Estimates, from a fitted model

For each compound: ML-estimated ionisation energy [eV]; ML-estimated high-frequency relative permittivity; ML-estimated E_g [electron volts]; ML-estimated volume per atom [Å³/atom]
MnH5CN2Cl3 = 6.76 2.91 4.35 13.9
Sn0.4Ge0.6Br2 = 6.48 5.4 2.92 31
Cd3N2 (cadmium nitride) = 4.94 10.4 0.41 15.5
TeCl2 (tellurium(II) chloride) = 6.64 5.0 2.32 30
PbMgSF = 5.49 6.1 1.92 19.0
CsBa4(GaN2)3 = 2.36 5.6 2.11 19.4
HgMnI2Br2 = 6.80 4.79 2.86 34